These notes report only estimates from a machine-learned model of what the named methods would give, not calculations or measurements. Some random noise has been added.

Property: minimum segregation energy (interface minus semiconductor interior, at the most favourable site); system: ScPd2Ga on Si (001) with a single Cl interstitial at the interface (remark: an idealized interface); ML-predicted r2SCAN value: about -2.9 eV.
The energy of segregation (dopant at the optimal interface site minus dopant in the semiconductor) for the TiOs/Si (111) heterointerface hosting the S_Si substitutional defect (remark: an idealized interface), according to ML-predicted r2SCAN, is -1.8 eV.
The ML-predicted r2SCAN functional places the bulk-to-interface segregation energy for an interface between W and Si (001) containing an interstitial Zr atom (remark: an idealized interface) at -2.87 eV.
With ML-predicted r2SCAN, the segregation energy (negative when the best interface site is more stable than a site inside the semiconductor) for a single Cl interstitial in the interfacial region of Ti/Ge (001) (remark: an idealized interface) is about -4.11 eV.
Note on one S atom in an interstitial position placed at the WC-on-Si (111) interface (remark: an idealized interface): best-site segregation energy with ML-predicted r2SCAN is -1.61 eV.
The short answer is that the ML-predicted r2SCAN energy of segregation (dopant at the optimal interface site minus dopant in the semiconductor) for the Be-on-Si substitution where Al meets Si (110) (remark: an idealized interface) is -1.1 eV.
Modelling PdGa5 (relaxed from COD 1522867) on Si (001) with the S_Si substitutional defect at the interface (remark: an idealized interface) with ML-predicted r2SCAN, one finds that the segregation energy (negative when the best interface site is more stable than a site inside the semiconductor) is about -2.5 eV.
Based on ML-predicted r2SCAN, the interfacial segregation energy for an interstitial vanadium atom at an interface site in the a-ErLaO3/Si (001) stack (remark: an idealized interface; a learned potential made the glass) is estimated at -5.3 eV.
For Se occupying one Ge site sitting between the TaPd2 film and the Ge (110) surface (remark: an idealized interface), the segregation energy (negative when the best interface site is more stable than a site inside the semiconductor) expected from ML-predicted r2SCAN is -2.0 eV.
Based on ML-predicted r2SCAN, the interfacial dopant segregation energy for one Bi atom in place of a host Si atom at an interface site in the Hf2Ni (relaxed from COD 1524523)/Si (001) stack (remark: an idealized interface) is estimated at -1.2 eV.
